Surrogate-model predictions

Within estimated HSE06, B at a site normally held by Si directly beside the Ru-on-C substitution in 4H-SiC is found to have a binding energy (positive if they attract) (between neutral defects) of 3.8 eV.
Within ML-HSE06, Si on O's site next to interstitial Li in polar orthorhombic HfO2 is found to have a binding energy (positive if they attract) (Fermi level at the host's own trapped hole's level) of -0.79 eV.
A complex of the Ag-on-Si substitution and interstitial Cu at nearest-neighbour separation in diamond cubic Si in Fd-3m was studied in estimated HSE06, where its binding energy at E_F = the conduction band's bottom equals 1.25 eV.
Within surrogate HSE06, the Hf_Ga-Li_i complex in wurtzite GaN in P63mc is found to have a binding energy at E_F = the conduction band's bottom of -0.39 eV.